Machine-learning estimates, not calculations

According to ML-predicted r²SCAN+rVV10, α-CdP₂(100)/orthorhombic CaCl₂(110) has a W_sep of 0.3 J m⁻².
According to ML-predicted r²SCAN+rVV10, I4/mcm Mo5Si3(110) on Fm-3m SrCl2(111) (remark: this method failed a lab check: work of separation) has a W_sep of 0.7 J m⁻².
At the ML-predicted r²SCAN+rVV10 level, α-Ti₃SiC₂(0001)/tetragonal MoSi₂(101) shows a W_sep of 4.3 J m⁻².
According to ML-predicted r²SCAN+rVV10, β-Mo₂N(001)/cubic CsCl(100) (remark: this method failed a lab check: work of separation) has a W_sep of 0.7 J m⁻².
At the ML-predicted r²SCAN+rVV10 level, hexagonal Ni₃N(101̄1)/tetragonal La₂Pd₂O₅(100) (remark: this method failed a lab check: work of separation) shows a W_sep of 1.8 J m⁻².
According to ML-predicted r²SCAN+rVV10, rock-salt HoS(100)/monoclinic Pt₃Si(101̄) has a W_sep of 2.3 J m⁻².
According to ML-predicted r²SCAN+rVV10, tetragonal YPO₄(100)/hexagonal CdS(101̄0) has a W_sep of 0.5 J m⁻².
According to ML-predicted r²SCAN+rVV10, tetragonal Ca₄As₂O(001)/rhombohedral CrBr₃(0001) has a W_sep of 0.4 J m⁻².
According to ML-predicted r²SCAN+rVV10, CuAu(101) on Si-ended V3Si(111) (A15 structure) (remark: this method has passed no lab check, and failed one on pairs that react) has a W_sep of 3.1 J m⁻².
According to ML-predicted r²SCAN+rVV10, R-3m Bi2Te2Se(0001) on F-43m ZnTe(111)B has a W_sep of 0.3 J m⁻².
According to ML-predicted r²SCAN+rVV10, cubic YH₂(111)/cubic C(111) (remark: this method failed a lab check: work of separation) has a W_sep of 4.2 J m⁻².
According to ML-predicted r²SCAN+rVV10, fcc Pd(110)/orthorhombic YFeO₃(100) (remark: this method failed a lab check: work of separation) has a W_sep of 1.9 J m⁻².